Note: every value here is a machine-learned estimate of the named method's result; none was calculated or measured. Some random noise has been added.

Method: ML-r2SCAN; property: interface segregation energy; structure: the Sb_Ge substitutional defect at the buried interface of Ni3Ge (Cu3Au type)-covered Ge(111) (remark: an idealized interface); value: -1.1 eV.
The ML-HSE06 value of the defect-pair binding energy for a pair of adjacent defects in silicon comprising Ru occupying one Si site and Li at an interstitial site (remark: all defects neutral) is about 1.4 eV.
Estimated neutral-pair binding energy (positive when the pair is more stable than its separate neutral parts) for substitutional Pt on the B site and F at an interstitial site on neighbouring sites in bulk hexagonal BN (ML-HSE06): 1.6 eV.
In the case of Be on the Si sublattice at the Si(111) face beneath a layer of Lu (hcp) (remark: an idealized interface), the bulk-to-interface segregation energy from ML-r2SCAN is -1.82 eV.
For a single SV defect in Ge (Fd-3m) with the Al_i defect attached, ML-HSE06 gives the interstitial binding energy (relative to the existing neutral cluster and a distant neutral interstitial, positive if bound) as 5.0 eV.
Our ML-HSE06 estimate of the defect-pair binding energy for a single Cl interstitial with Te at a site normally held by O as its nearest neighbour in BeO (P63mc) (remark: all defects neutral) is 0.07 eV.
For F substituting for Ge and the Co interstitial side by side in SiGe (F-43m), ML-HSE06 gives the neutral-pair binding energy as 2.8 eV.
For interstitial Ta located at the SiGe(110)/ZrSi2 (C49) boundary (remark: an idealized interface), the segregation energy at the ML-r2SCAN level of theory is about -2.28 eV.
[ML-r2SCAN] The work of separation (relaxed, with the impurity staying on whichever surface gives the lower energy) for Pb(111)/MoSi2(001) (molybdenum disilicide structure) with 13.7 atoms of F per square nanometre between film and substrate (remark: not checked against measurements) is 0.41 J/m2.
In the ML-HSE06 description of an added Pt atom on top of the layer adjacent to a single W adatom in monolayer WSe2, the pairing energy (isolated neutral defects minus neutral pair, positive if bound) is about 0.38 eV.
If you need the segregation energy (energy change on moving the dopant from inside the semiconductor to its most stable interface site) for a substitutional As atom at the Si(111) face beneath a layer of NbGe2 (CrSi2 type) (remark: an idealized interface), ML-r2SCAN gives about -0.9 eV.
Question: For the La_Si substitutional defect as a nearest neighbour of an extra Zn atom between lattice sites in silicon, what is the pairing energy (isolated neutral defects minus neutral pair, positive if bound) in ML-HSE06? Answer: 2.33 eV.
The ML-HSE06 prediction for the binding energy of a pair of adjacent defects in SiGe (F-43m) comprising one H atom in an interstitial position and one Cd atom in place of a host Si atom (remark: all defects neutral) is 2.0 eV.
ML-HSE06 | an interstitial Pd atom immediately neighbouring the Ba-on-Sn substitution in SnO2 | association energy (energy released on pairing, with all species neutral) | 4.2 eV
